Rough figures, taken from calculations and perturbed at random

With approximate DFT-HSE06, we obtain for the complex formed by a F substitutional on O and an O interstitial in ferroelectric orthorhombic hafnium dioxide (remark: the host may rearrange around F_O–O_i(0)) an Eb (neutral pair from neutral constituents, isolated defects minus complex) of 3.26 eV.
With approximate DFT-HSE06, we obtain for the complex formed by an Al substitutional on Si and an Al substitutional on Si in 4H-carborundum a transition level ε(0/−) measured from the VBM of -0.27 eV.
With approximate DFT-HSE06, we obtain for Cl interstitial migration in θ-aluminium oxide in C2/m (singly positive) an energy barrier for migration along [0 1 0] of 0.06 eV.